A fitted model's guesses for real and hypothetical materials (not simulated directly).

Crystal; Space group; Functional; Result
tetragonal Rh12Mo2CuGa8Al3; P4/mmm; ML-r2SCAN; plasma frequency 3.41 eV
orthorhombic Pd10Cu8Tm3La; Imma; ML-r2SCAN; plasma frequency 3.48 eV
trigonal Dy4Ta3Ti2; P-3m1; ML-r2SCAN; plasma frequency 2.66 eV
monoclinic Pd2RhMg8; Cm; ML-r2SCAN; plasma frequency 5.17 eV
hexagonal Pd10Cu2In5Al4; P-6; ML-r2SCAN; plasma frequency 5.39 eV
tetragonal RuMo3Nb2; I41/amd; ML-r2SCAN; plasma frequency 5.14 eV
BaGa4CuNiGe2Au; R3m; ML-r2SCAN; plasma frequency 4.74 eV
Mg3Ni8Ag; R3m; ML-r2SCAN; plasma frequency 4.16 eV
orthorhombic dimolybdenum nitride; Pbcn; ML-r2SCAN; plasma frequency 4.13 eV
Cs2Mo6Se3S3; P-6; ML-r²SCAN+rVV10; plasma frequency 1.52 eV
hexagonal Ir3In7Zn9Ba7; P63/mmc; ML-r2SCAN; plasma frequency 2.02 eV
monoclinic NiPt7Fe2; C2/m; ML-r2SCAN; plasma frequency 4.29 eV
monoclinic AuLaSb4; P21/c; ML-r2SCAN; plasma frequency 2.28 eV
tetragonal AuCuPtMg; I-4m2; ML-r2SCAN; plasma frequency 7.00 eV
hexagonal TaHoB4; P6/mmm; ML-r2SCAN; plasma energy in r2SCAN 4.78 eV
tetragonal Al3AgBa; I4mm; ML-r2SCAN; plasma frequency 4.97 eV
monoclinic Pd2Sc5; C2/c; ML-r2SCAN; plasma energy in r2SCAN 1.65 eV
tetragonal W3Pt2Ru6Ti4N9; P4/mmm; ML-r2SCAN; plasma frequency 4.24 eV
tetragonal Sn3Al4ScMg2; P-4m2; ML-r2SCAN; plasma frequency 4.71 eV
hexagonal NbPt2La; P63/mmc; ML-r2SCAN; plasma frequency 3.46 eV
tetragonal La5AsS4; I4/mmm; ML-r²SCAN+rVV10; plasma frequency 4.82 eV
orthorhombic NiTaBaS3; Cmcm; ML-r²SCAN+rVV10; plasma frequency 1.43 eV
cubic Rh3PtCo2Ga36Sc12; Im-3m; ML-r2SCAN; plasma frequency 2.72 eV
orthorhombic NiHfB4; Cmmm; ML-r2SCAN; plasma frequency 3.73 eV